ML estimates for real and hypothetical materials (not simulated directly).

ML-r2SCAN with HSE06 band edges run on Hf5Sn3 on ZnS(001) (remark: this method failed a lab check) finished: n-type Schottky barrier = 1.01 eV
ML-PBEsol + SOC run on Y3Mg2Fe4 (Pm, no. 6) finished: electrical resistivity at 300 K = 111 μΩ-cm
ML-BEEF-vdW, on RPBE's structures run on Sr2AuHf (P4/mmm, no. 123), (110) slab finished: E_ads of CO (BEEF-vdW) = -2.00 eV
ML-r²SCAN run on a-SiO2/a-HfO2 interface with Tc–Ta oxide interlayer (cation ratio 75:25) (remark: a learned potential made the glass; this method failed a lab check; the HfO2 is largely crystalline) finished: threshold-voltage change (ΔVTH) = -0.197 V
ML-r2SCAN+U run on Ni(NO3)2 (Cmc21, no. 36), (010) slab finished: IP = 7.73 eV
ML-r2SCAN+rVV10 with HSE06 band edges run on cubic RbF(100) with a rutile IrO2(110) overlayer, coincidence cell 2 (remark: this method failed a lab check) finished: n-type Schottky barrier = 3.15 eV
ML-HSE run on La4Y6Cd10O25 (Cc, no. 9) finished: ΔHf = -2.44 eV atom⁻¹
ML-r2SCAN+rVV10 run on CoCu3 (R-3m, no. 166), (01-12) slab finished: work function Φ = 4.78 eV
ML-r²SCAN run on HfZrC (F-43m), (100) surface finished: work function Φ = 3.53 eV
ML-r2SCAN and r2SCAN+rVV10 run on HfNBr (R-3m, no. 166) finished: static dielectric constant ε0 = 11.9
ML-HSE06 + SOC run on Zn0.4375Hg0.5625Se–InAs heterointerface (substrate: InP(001)) (remark: this method failed a lab check) finished: conduction-band offset (second layer minus the first layer) = 0.18 eV
ML-r2SCAN+rVV10 run on Al4SbAs3 (P-43m), neutral Al vacancy, Al-rich finished: E_form = 3.75 eV
ML-HSE run on AsBiMgSiO6 (P21, no. 4) finished: ΔHf = -1.99 eV atom⁻¹
ML-r2SCAN+rVV10 run on Zr3Ru (Pm-3n), (211) surface finished: work function Φ = 3.63 eV
ML-HSE run on Lu5GaS9 (P-1), Mn on Ga's site (remark: further charges may be stable) finished: (+/0) CTL above the VBM = 0.14 eV
ML-r2SCAN+rVV10 with HSE06 band edges run on orthorhombic RuAs2(101) with a tetragonal TiGa3(001) overlayer (remark: this method failed a lab check) finished: n-type Schottky barrier = 0.45 eV
an ML model of a dielectric-dependent hybrid + SOC run on BiAl0.25Lu0.75O3/LaSc0.75Lu0.25O3 on BaHf0.25Ti0.75O3(001) (remark: this method failed a lab check) finished: valence-band offset (first layer minus the second layer) = 0.70 eV
ML-r2SCAN+rVV10 run on C14H16N10O8S2 (P-1, no. 2) finished: electron band mass = 7.4 mₑ
ML-r²SCAN run on CuAl2O3(OH) (P21/c, no. 14) finished: high-frequency dielectric constant = 3.88
ML-r²SCAN run on Bi9Ge6O26 (P1) finished: electron band mass = 12.0 mₑ
ML-r2SCAN+rVV10 run on bilayer Bi3Te4 (remark: this method failed a lab check) finished: separation work = 0.332 J m⁻²
ML-r2SCAN with hybrid band edges run on 4H-SiC channel with an a-Al0.8P0.2O1.7 dielectric (remark: a learned potential made the glass; this method failed a lab check) finished: ΔEc (barrier for electrons) = 1.73 eV
ML-r²SCAN run on Ti3SbN (Pm-3m), (310) surface finished: work function Φ = 3.50 eV
ML-r2SCAN+rVV10 with HSE06 band edges run on CuAu(101) on HfO2(100) (polar orthorhombic hafnia structure) finished: n-type Schottky barrier = 2.03 eV